Ti3TaSn2 in P21/m by ML-r2SCAN -> shear modulus 56 GPa